Estimated by a model fitted to DFT

GeO2, interstitial Cd atoms carrying total charge +2, rutile
functional: ML-predicted r2SCAN
long-range migration barrier: 0.29 eV